Output of a DFT surrogate for known or invented materials.

formula & symmetry & case & functional & result \\
\hline
Ga2Si3Ni2O11 & C2/m & at 300 K & ML-DFT-r2SCAN & lattice thermal conductivity κ$_{l}$ in the absence of isotopic disorder 11.7 W/(m·K) \\
RuAs2O7 & P-1 & at 300 K & ML-DFT-r2SCAN & lattice thermal conductivity κ$_{l}$ in the absence of isotopic disorder 8.8 W/(m·K) \\
K2Zn3Se4 & Ibam & - & ML-DFT-r2SCAN & average lattice thermal conductivity κ$_{L}$ at room temperature without isotope scattering (Boltzmann transport equation, r2SCAN) 1.01 W/(m·K) \\
RbYTe7 & P-421m & at 300 K & ML-r2SCAN+rVV10 & lattice thermal conductivity κ$_{l}$ in the absence of isotopic disorder 0.55 W/(m·K) \\
Ba$_{2}$MnO$_{6}$Ta & P2$_{1}$/m, no. 11 & at 300 K & ML-r2SCAN+U & lattice thermal conductivity κ$_{l}$ in the absence of isotopic disorder 4.5 W/(m·K) \\
Fe$_{2}$(OH)$_{3}$Cl (iron(II) hydroxychloride) & C2/m, no. 12 & at 300 K & ML-r2SCAN+U & lattice thermal conductivity κ$_{l}$ in the absence of isotopic disorder 3.9 W/(m·K) \\
BaV2O6 & P-31m & at 300 K & ML-DFT-r2SCAN & lattice thermal conductivity κ$_{l}$ in the absence of isotopic disorder 2.46 W/(m·K) \\
Be$_{2}$P$_{2}$Sr & P4$_{2}$/m, no. 84 & temperature: 300 & ML-DFT-r2SCAN & average lattice thermal conductivity κ$_{L}$ at room temperature without isotope scattering (Boltzmann transport equation, r2SCAN) 7.6 W/(m·K) \\
YMgInS4 & Imma & at 300 K & ML-DFT-r2SCAN & lattice thermal conductivity κ$_{l}$ in the absence of isotopic disorder 6.2 W/(m·K) \\
Ba$_{3}$CoFe$_{4}$O$_{16}$Sb$_{2}$ & I4/m, no. 87 & at 300 K & ML-DFT-r2SCAN & lattice thermal conductivity κ$_{l}$ in the absence of isotopic disorder 4.3 W/(m·K) \\
In$_{2}$O$_{6}$W & P4$_{2}$/mnm, no. 136 & - & ML-DFT-r2SCAN & average lattice thermal conductivity κ$_{L}$ at room temperature without isotope scattering (Boltzmann transport equation, r2SCAN) 12.0 W/(m·K) \\
HgMo3Se6 & P-6m2 & at 300 K & ML-DFT-r2SCAN & lattice thermal conductivity κ$_{l}$ in the absence of isotopic disorder 9.2 W/(m·K) \\